SnNiF<sub>4</sub> (space group Cmc2<sub>1</sub>)
functional: ML-r²SCAN+U shifted to the HSE06 gap
refractive index at 589 nm for light polarized along c: 1.76

ordered SrS<sub>0.5</sub>Se<sub>0.5</sub> (space group P3m1)
functional: ML-r²SCAN+rVV10 shifted to the HSE06 gap
refractive index at 589 nm for light polarized along c: 2.17

Li<sub>2</sub>BiSbS<sub>4</sub> (space group P2/m)
functional: ML-r²SCAN shifted to the HSE06 gap
refractive index at 589 nm for light polarized along c: 3.63

CsLiCeBr6 (space group P-31c)
functional: ML-r²SCAN+rVV10 shifted to the HSE06 gap
refractive index at 589 nm for light polarized along c: 1.90

Bi<sub>2</sub>O<sub>2</sub>FCl (space group Pmm2)
functional: ML-r²SCAN shifted to the HSE06 gap + spin-orbit coupling
refractive index at 589 nm for light polarized along c: 2.24

RbYVCl<sub>6</sub> (space group P-31c)
functional: ML-r²SCAN+U+rVV10 shifted to the HSE06 gap
refractive index at 589 nm for light polarized along c: 1.66

NaLiBaCl<sub>4</sub> (space group Imma)
functional: ML-r²SCAN shifted to the HSE06 gap
refractive index at 589 nm for light polarized along c: 1.65

Ba<sub>5</sub>Cr<sub>3</sub>O<sub>12</sub>Cl (space group P6<sub>3</sub>)
functional: ML-r²SCAN+U shifted to the HSE06 gap
refractive index at 589 nm for light polarized along c: 1.95

CsCu<sub>2</sub>H<sub>3</sub> (space group Cmcm)
functional: ML-r²SCAN shifted to the HSE06 gap
refractive index at 589 nm for light polarized along c: 2.47

KZnNpSe<sub>3</sub> (space group Cmcm)
functional: ML-r²SCAN+rVV10 shifted to the HSE06 gap
refractive index at 589 nm for light polarized along c: 2.70

LaMg3As3 (space group P63mc)
functional: ML-r²SCAN+rVV10 shifted to the HSE06 gap
refractive index at 589 nm for light polarized along c: 3.75

K<sub>5</sub>Co<sub>2</sub>S<sub>4</sub>Br (space group Cc)
functional: ML-r²SCAN shifted to the HSE06 gap
refractive index at 589 nm for light polarized along c: 1.94

Zr<sub>2</sub>Ni<sub>2</sub>InSb (space group I-42d)
functional: ML-r²SCAN shifted to the HSE06 gap
refractive index at 589 nm for light polarized along c: 4.63

Y<sub>3</sub>Bi<sub>2</sub>Au<sub>15</sub>O<sub>15</sub> (space group P-1)
functional: ML-r²SCAN shifted to the HSE06 gap
refractive index at 589 nm for light polarized along c: 2.95

K<sub>4</sub>CdP<sub>2</sub> (space group R-3m)
functional: ML-r²SCAN+rVV10 shifted to the HSE06 gap
refractive index at 589 nm for light polarized along c: 3.27

Pb<sub>2</sub>PuZrO<sub>6</sub> (space group C2/m)
functional: ML-r²SCAN shifted to the HSE06 gap
refractive index at 589 nm for light polarized along c: 2.37

NaFeZr<sub>2</sub>F<sub>11</sub> (space group C2/m)
functional: ML-r²SCAN+U shifted to the HSE06 gap
refractive index at 589 nm for light polarized along c: 1.49

ordered Rb<sub>0.8</sub>Cs<sub>0.2</sub>Br (space group Immm)
functional: ML-r²SCAN+rVV10 shifted to the HSE06 gap
refractive index at 589 nm for light polarized along c: 1.62

Nd<sub>2</sub>As<sub>4</sub>O<sub>9</sub> (space group P4<sub>1</sub>)
functional: ML-r²SCAN shifted to the HSE06 gap
refractive index at 589 nm for light polarized along c: 1.98

Cs3Al2P3 (space group P21/m)
functional: ML-r²SCAN+rVV10 shifted to the HSE06 gap
refractive index at 589 nm for light polarized along c: 2.80

RbInClF3 (space group Pbca)
functional: ML-r²SCAN shifted to the HSE06 gap
refractive index at 589 nm for light polarized along c: 1.56

Ba<sub>2</sub>HfTe<sub>4</sub> (space group I4/mmm)
functional: ML-r²SCAN+rVV10 shifted to the HSE06 gap
refractive index at 589 nm for light polarized along c: 3.51

Cs<sub>2</sub>LiVCl<sub>6</sub> (space group P-3m1)
functional: ML-r²SCAN+U+rVV10 shifted to the HSE06 gap
refractive index at 589 nm for light polarized along c: 1.76

Tl2PbBr3Cl (space group Immm)
functional: ML-r²SCAN shifted to the HSE06 gap + spin-orbit coupling
refractive index at 589 nm for light polarized along c: 2.37

K<sub>2</sub>Cu<sub>2</sub>PaSe<sub>4</sub> (space group C2/m)
functional: ML-r²SCAN+rVV10 shifted to the HSE06 gap
refractive index at 589 nm for light polarized along c: 2.60

Cu2SbNbO6 (space group P21212)
functional: ML-r²SCAN shifted to the HSE06 gap
refractive index at 589 nm for light polarized along c: 2.47

CdTaO<sub>3</sub>F (space group P2<sub>1</sub>/m)
functional: ML-r²SCAN shifted to the HSE06 gap
refractive index at 589 nm for light polarized along c: 1.91

Ag<sub>3</sub>CrO<sub>4</sub>Cl (space group P4/nmm)
functional: ML-r²SCAN shifted to the HSE06 gap
refractive index at 589 nm for light polarized along c: 2.55

AgHfTeO6 (space group C2/c)
functional: ML-r²SCAN shifted to the HSE06 gap
refractive index at 589 nm for light polarized along c: 2.50

Sm6Cu2Ge5O21 (space group I-4)
functional: ML-r²SCAN shifted to the HSE06 gap + spin-orbit coupling
refractive index at 589 nm for light polarized along c: 1.86

C<sub>8</sub>H<sub>20</sub>Cl<sub>4</sub>N<sub>2</sub>Pb (space group P2<sub>1</sub>/c)
functional: ML-r²SCAN shifted to the HSE06 gap + spin-orbit coupling
refractive index at 589 nm for light polarized along c: 1.82

CsIF<sub>8</sub> (space group P4/nmm)
functional: ML-r²SCAN shifted to the HSE06 gap
refractive index at 589 nm for light polarized along c: 1.55